| Formula | Symmetry | Case | Theory | Remark | Result |
|---|---|---|---|---|---|
| Be2Mg3Ni4S12Zn3 | #109 | - | ML-r²SCAN+rVV10, without spin-orbit coupling, averaged at 300 K, over all directions | - | direction-averaged hole mass 1.89 mₑ |
| CdO6V2 | #12 | temperature: 300 | ML-DFT (r2SCAN) | - | directionally averaged lattice thermal conductivity κ_l at 300 K for a monoisotopic composition (Peierls–Boltzmann equation, r2SCAN) 4.2 W m-1 K-1 |
| Hf3N6Na2Sc6(10-12) surface | #194 | - | ML-r²SCAN+rVV10 | - | surface formation energy 1.51 J m⁻² |
| Ti4SnSb | P-6m2 | - | ML-DFT (r2SCAN) | - | Drude plasma frequency 2.06 eV |
| amorphous Ag65Sn18Si17 oxide | - | - | ML-r²SCAN+rVV10 | a learned potential made the glass | Young's modulus (Y) 70 GPa |
| Mo3N6Ta(21-30) surface | #193 | - | ML-DFT (r2SCAN) | - | surface formation energy 2.27 J m⁻² |
| O2Si | #122 | C substituting for O (C_O) | ML-r²SCAN with HSE06 band edges | further charges may be stable | (0/-1) charge transition level above the VBM 5.49 eV |
| non-crystalline (SiO2)0.57(TiO2)0.2(GeO2)0.13(ZrO2)0.1 | - | - | ML-r²SCAN with HSE06's shift | a learned potential made the glass; this method failed a lab check | predicted band gap energy by the Tauc method 4.83 eV |